Estimates from a network trained on simulations for possibly hypothetical materials (not calculations)

- monoclinic TlBi$_{2}$In$_{3}$S$_{9}$(100) surface in P2$_{1}$/m, No. 11: an ML model of the study of adsorption in HSE06 (starting from r2SCAN's structures) HSE06 adsorption energy of S 0.8 eV
- cubic GeMg(110) surface in Pm-3m, No. 221: ML-DFT (r2SCAN) S adsorption energy (r2SCAN) -1.4 eV
- Li2SrSiSe4 in I-42m, (001) surface: ML-DFT (r2SCAN) adsorption energy of OOH calculated with the r²SCAN functional 3.7 eV
- orthorhombic Eu$_{3}$Dy$_{2}$Si$_{3}$(110) surface in Cmm2, No. 35: ML-DFT (r2SCAN) O adsorption energy (r2SCAN) -3.0 eV
- HfNi8 in I4/mmm, (112) surface: an ML model of the study of adsorption in HSE06 (starting from r2SCAN's structures) HSE06 adsorption energy of S -2.5 eV
- tetragonal Ta$_{7}$V$_{9}$Ga$_{9}$Ru$_{12}$(110) surface in P-4, No. 81: an ML model of the study of adsorption in HSE06 (starting from r2SCAN's structures) energy of adsorption of CO from the Heyd–Scuseria–Ernzerhof (HSE06) functional -2.4 eV
- rhombohedral Mn$_{6}$CoRhSe$_{12}$(0001) surface in R-3, No. 148: ML-RPBE *OH adsorption energy ΔE from RPBE 0.4 eV
- CuIn2S4 in Fd-3m, (211) surface: ML-RPBE N adsorption energy (RPBE) 1.5 eV
- Mn4Cr8Ge3Si in R-3m, (01-15) surface: ML-DFT (r2SCAN) adsorption energy of HCOO calculated with the r²SCAN functional -2.7 eV
- orthorhombic YWC$_{2}$(101) surface in Pnma, No. 62: ML-RPBE H adsorption energy (RPBE) -1.1 eV
- tetragonal SmCr$_{2}$P$_{2}$(100) surface in P4/nmm, No. 129: an ML model of the study of adsorption in HSE06+D4 (starting from r2SCAN+rVV10's structures) E$_{ads}$(S) from HSE06+D4 -2.7 eV
- Pd5HgSb in P4/mmm, (103) surface: an ML model of the study of adsorption in HSE06+D4 (starting from r2SCAN's structures) E$_{ads}$(S) from HSE06+D4 -1.4 eV
- LaAl4Ga2 in P42/mnm, (221) surface: ML-RPBE *OOH adsorption energy ΔE from RPBE 2.3 eV
- Y7Ti2In2Si7Ni17 in P1, (-111) surface: ML-RPBE H adsorption energy (RPBE) -0.7 eV
- Fe2GaAl in P4/mmm, (110) surface: an ML model of the study of adsorption in HSE06 (starting from r2SCAN+rVV10's structures) HSE06 adsorption energy of S -1.7 eV
- tetragonal LaPdP(001) surface in I4$_{1}$md, No. 109: ML-DFT (r2SCAN) O adsorption energy (r2SCAN) -1.9 eV